Surrogate-model predictions

crystal	functional	remark	interface separation energy [J m-2]
film of Bi2O2S(110) [Pnnm] on GaSe(0001) [P-6m2]	ML-r2SCAN+rVV10	-	0.26
Cmcm Pd3S(001) on I41/a CaZnF4(101)	ML-r2SCAN+rVV10	this method failed a lab check: work of separation	0.75
film of Ti(0001) [P6_3/mmc] on LaRhO3(001) [Pnma]	ML-r2SCAN+rVV10	this method failed a lab check: work of separation	6.2
R-3m PtCoO2(0001) on Fm-3m Pt(100)	ML-r2SCAN+rVV10	-	5.25
film of YNi2(110) [Fd-3m] on Pt(110) [Fm-3m]	ML-r2SCAN+rVV10	-	5.07
film of CdF2(111) [Fm-3m] on Cs2ZrCl6(111) [Fm-3m]	ML-r2SCAN+rVV10	-	0.37
film of GeTe(110) [Fm-3m] on CdSnAs2(110) [I-42d]	ML-r2SCAN+rVV10	-	0.76
film of BiTi8O7(010) [Cmmm] on VFeSb(110) [F-43m]	ML-r2SCAN+rVV10	this method failed a lab check: work of separation	2.31
film of TiIr3(111) [Pm-3m] on PtTe(0001) [R-3m]	ML-r2SCAN+rVV10	-	2.05
film of Ir2Si(001) [Pnma] on Pd5B2(100) [C2/c]	ML-r2SCAN+rVV10	-	3.24
Pa-3 ZnSe2(100) on F-43m GaSb(110)	ML-r2SCAN+rVV10	-	0.45
film of AlSb(111)B [F-43m] on GaSb(111)A [F-43m]	ML-r2SCAN+rVV10	-	2.14
film of AlTi4N3(0001) [P6_3/mmc] on Ga4GeO8(001) [C2/m]	ML-r2SCAN+rVV10	this method failed a lab check: work of separation	4.17
film of Cu2SnTe3(101) [Imm2] on Dy(0001) [P6_3/mmc]	ML-r2SCAN+rVV10	-	2.07
film of ZrSi(010) [Cmcm] on AgInO2(01-12) [R-3m]	ML-r2SCAN+rVV10	this method failed a lab check: work of separation	1.43
film of In(001) [I4/mmm] on BaSnO3(110) [Pm-3m]	ML-r2SCAN+rVV10	this method failed a lab check: work of separation	1.09